Crystal & Space group & Case & Method & Migration energy [eV] \\
\hline
Hf3SiO8 & I-42m & Hf migration by the vacancy mechanism, charge: 4, path: the easiest & ML-r2SCAN on a learned potential's paths & 2.97 \\
La & Fm-3m & La diffusion via vacancies, path: the easiest & ML-HSE06 on a learned potential's paths & 0.34 \\
ZnGe4Te9 & Pmm2 & Zn migration by the vacancy mechanism, charge: 2, path: the easiest & ML-r2SCAN on a learned potential's paths & 1.12 \\
Cs4V2S7 & C2/m & S diffusion via vacancies, ion charge: -2, path: the easiest & ML-r2SCAN+rVV10 on a learned potential's paths & 0.74 \\
SrNi2Sb2 & I4/mmm & Sr migration by the vacancy mechanism, path: the easiest & ML-r2SCAN on a learned potential's paths & 2.20 \\
cubic Lu2O3 & - & Lu diffusion via vacancies, ion charge: 3, path: the easiest & ML-HSE06 on a learned potential's paths & 2.46 \\
Ti5Fe4Hg2 & I4/mmm & Fe interstitial migration, path: the easiest & ML-r2SCAN on a learned potential's paths & 0.60 \\
Tl6WO12 & R-3 & O diffusion via vacancies, ion charge: -2, path: the easiest & ML-r2SCAN on a learned potential's paths & 0.72 \\
Li2ZnSnS4 & I-42m & Li interstitial migration, path: the easiest & ML-r2SCAN+rVV10 on a learned potential's paths & 0.54 \\
KInP2 & P21 & In interstitial migration, path: the easiest & ML-HSE06 on a learned potential's paths & 0.43 \\
Ta4AlBi3 & P63/mmc & Al diffusion via vacancies, path: the easiest & ML-r2SCAN on a learned potential's paths & 2.00 \\